Machine-learning estimates for possibly hypothetical materials.

La0.5Y0.5Al0.25Ga0.75O3/NaSbO3 on KTa0.75Nb0.25O3(001) by an ML model of a dielectric-dependent hybrid + SOC (remark: this method failed a lab check) → conduction band discontinuity ΔEc (positive if higher in NaSbO3) -3.6 eV
PbTiO3/K0.5Ag0.5TaO3 heterojunction, pseudomorphic on NdGaO3(001) by an ML model of a dielectric-dependent hybrid + SOC (remark: this method failed a lab check) → conduction band discontinuity ΔEc (positive if higher in K0.5Ag0.5TaO3) 0.2 eV
NaTaO3/LaScO3 heterojunction, pseudomorphic on SrTiO3(001) by an ML model of a dielectric-dependent hybrid + SOC (remark: this method failed a lab check) → conduction band discontinuity ΔEc (positive if higher in LaScO3) 2.2 eV
PbTiO3/BiAl0.25Sc0.75O3 heterojunction, pseudomorphic on YLuO3(001) by an ML model of a dielectric-dependent hybrid + SOC (remark: this method failed a lab check) → conduction band discontinuity ΔEc (positive if higher in BiAl0.25Sc0.75O3) 0.7 eV
AgNbO3/LaAl0.5Sc0.5O3 heterojunction, pseudomorphic on GdScO3(001) by an ML model of a dielectric-dependent hybrid + SOC (remark: this method failed a lab check) → conduction band discontinuity ΔEc (positive if higher in LaAl0.5Sc0.5O3) 3.2 eV
NaSbO3/SrHf0.25Ti0.75O3 on PbHfO3(001) by an ML model of a dielectric-dependent hybrid + SOC (remark: this method failed a lab check) → conduction band discontinuity ΔEc (positive if higher in SrHf0.25Ti0.75O3) 1.6 eV
SrSnO3/Ba0.5Sr0.5ZrO3 on BiAl0.5Lu0.5O3(001) by an ML model of a dielectric-dependent hybrid + SOC (remark: this method failed a lab check) → conduction band discontinuity ΔEc (positive if higher in Ba0.5Sr0.5ZrO3) 1.2 eV
β-Al1.25In0.5Ga0.25O3/β-In0.25Ga1.75O3 heterojunction, pseudomorphic on β-Al0.25Ga1.75O3(−201) by an ML model of a dielectric-dependent hybrid + SOC (remark: this method failed a lab check) → conduction band discontinuity ΔEc (positive if higher in β-In0.25Ga1.75O3) -0.6 eV
SrSnO3/SrHfO3 heterojunction, pseudomorphic on PbHfO3(001) by an ML model of a dielectric-dependent hybrid + SOC (remark: this method failed a lab check) → conduction band discontinuity ΔEc (positive if higher in SrHfO3) 2.5 eV
NaNbO3/La0.5Y0.5Al0.75Lu0.25O3 heterojunction, pseudomorphic on Sr0.5Ca0.5Zr0.75Ti0.25O3(001) by an ML model of a dielectric-dependent hybrid + SOC (remark: this method failed a lab check) → conduction band discontinuity ΔEc (positive if higher in La0.5Y0.5Al0.75Lu0.25O3) 3.5 eV
AgNbO3/YScO3 heterojunction, pseudomorphic on KTaO3(001) by an ML model of a dielectric-dependent hybrid + SOC (remark: this method failed a lab check) → conduction band discontinuity ΔEc (positive if higher in YScO3) 3.5 eV
NaTaO3/Ba0.5Sr0.5TiO3 heterojunction, pseudomorphic on PbSnO3(001) by an ML model of a dielectric-dependent hybrid + SOC (remark: this method failed a lab check) → conduction band discontinuity ΔEc (positive if higher in Ba0.5Sr0.5TiO3) -0.4 eV
LaInO3/NaSbO3 heterojunction, pseudomorphic on NaTaO3(001) by an ML model of a dielectric-dependent hybrid + SOC (remark: this method failed a lab check) → conduction band discontinuity ΔEc (positive if higher in NaSbO3) -2.7 eV
β-In0.5Ga1.5O3/β-Al0.5In0.25Ga1.25O3 heterojunction, pseudomorphic on β-Al0.25Ga1.75O3(001) by an ML model of a dielectric-dependent hybrid + SOC (remark: this method failed a lab check) → conduction band discontinuity ΔEc (positive if higher in β-Al0.5In0.25Ga1.25O3) 0.6 eV
PbSnO3/Ba0.5Sr0.5Hf0.25Ti0.75O3 on KTaO3(001) by an ML model of a dielectric-dependent hybrid + SOC (remark: this method failed a lab check) → conduction band discontinuity ΔEc (positive if higher in Ba0.5Sr0.5Hf0.25Ti0.75O3) -0.1 eV
LaAl0.5Sc0.5O3/KTaO3 on Sr0.5Pb0.5Hf0.75Ti0.25O3(001) by an ML model of a dielectric-dependent hybrid + SOC (remark: this method failed a lab check) → conduction band discontinuity ΔEc (positive if higher in KTaO3) -2.6 eV
β-Al0.25In0.25Ga1.5O3/β-AlIn0.25Ga0.75O3 heterojunction, pseudomorphic on β-Al0.5Ga1.5O3(010) by an ML model of a dielectric-dependent hybrid + SOC (remark: this method failed a lab check) → conduction band discontinuity ΔEc (positive if higher in β-AlIn0.25Ga0.75O3) 0.6 eV
β-Al0.25In0.5Ga1.25O3/β-Al0.25Ga1.75O3 heterojunction, pseudomorphic on β-In0.5Ga1.5O3(010) by an ML model of a dielectric-dependent hybrid + SOC (remark: this method failed a lab check) → conduction band discontinuity ΔEc (positive if higher in β-Al0.25Ga1.75O3) 0.3 eV
La0.5Y0.5ScO3/CaHf0.25Sn0.75O3 heterojunction, pseudomorphic on KSbO3(001) by an ML model of a dielectric-dependent hybrid + SOC (remark: this method failed a lab check) → conduction band discontinuity ΔEc (positive if higher in CaHf0.25Sn0.75O3) -1.4 eV
KTa0.75Nb0.25O3/BaHf0.25Ge0.75O3 heterojunction, pseudomorphic on SrTiO3(001) by an ML model of a dielectric-dependent hybrid + SOC (remark: this method failed a lab check) → conduction band discontinuity ΔEc (positive if higher in BaHf0.25Ge0.75O3) 0.5 eV
KNb0.75Sb0.25O3/LaGa0.5Sc0.5O3 heterojunction, pseudomorphic on Ba0.5Pb0.5SnO3(001) by an ML model of a dielectric-dependent hybrid + SOC (remark: this method failed a lab check) → conduction band discontinuity ΔEc (positive if higher in LaGa0.5Sc0.5O3) 3.3 eV
YScO3/PbSn0.5Ti0.5O3 on Ba0.5Pb0.5TiO3(001) by an ML model of a dielectric-dependent hybrid + SOC (remark: this method failed a lab check) → conduction band discontinuity ΔEc (positive if higher in PbSn0.5Ti0.5O3) -2.6 eV
β-Al0.25Ga1.75O3/β-Al0.75In0.5Ga0.75O3 on β-Al0.75In0.25GaO3(−201) by an ML model of a dielectric-dependent hybrid + SOC (remark: this method failed a lab check) → conduction band discontinuity ΔEc (positive if higher in β-Al0.75In0.5Ga0.75O3) 0.1 eV
Ba0.5Sr0.5TiO3/PbHfO3 on NdGaO3(001) by an ML model of a dielectric-dependent hybrid + SOC (remark: this method failed a lab check) → conduction band discontinuity ΔEc (positive if higher in PbHfO3) 0.4 eV